Estimates, from a fitted model

# ML-estimated band gap energy [eV]; ML-estimated volume per atom [Å³]; ML-estimated highest phonon frequency ω_max [cm^-1]; ML-estimated Debye temperature [K]; ML-estimated formation energy [eV/atom]
BeIn2S4, 2.77 21.0 570 280 -0.87
Mn0.02Cd0.98CO3, 4.45 11.38 1400 392 -1.56
GeI2O2, 2.43 27.7 870 161 -0.98
Cs4Mn4Si3O14, 2.31 16.22 1000 312 -2.51
Sr0.4Pb0.6Te0.6Se0.35S0.05, 0.93 32.5 180 175 -1.03
AlN0.64As0.36, 2.31 13.86 680 598 -1.08
SrPdO2, 1.38 14.31 570 376 -1.93
Ba4.9Sr0.1V3O12F, 4.04 17.20 930 327 -3.16
P-3m1 Cs3Bi1.4Sb0.6Cl9, 2.90 33.5 310 146 -1.61
LiSb3Cl1.6O4F0.4, 3.49 18.03 730 237 -1.61
CsVSe6W, 0.96 29.2 390 134 -0.69
AgAsS0.08Se1.92, 1.32 22.3 240 203 -0.13
Fe2.81Al0.0752B0.0048O4, 2.10 10.12 670 564 -1.73
Lu0.25Yb0.75Te, 1.15 30.8 140 185 -1.70
Ba1.504Na0.376Ta15O32, 0.34 12.52 800 397 -2.95
KTa0.94Nb0.06O3, 3.45 12.80 610 495 -2.93